Estimated by a model fitted to DFT

Formula	Method	Work of separation [J/m²]
I4/mcm W2B(101) grown on Pnma PdSi(011)	surrogate r2SCAN+rVV10	4.23
Fm-3m Rb2SnCl6(110) grown on Pnma Sb2Se3(100)	surrogate r2SCAN+rVV10	0.19